NaLi3Be2F8 in Ima2 by ML-HSEsol => predicted band gap E_g 10.00 eV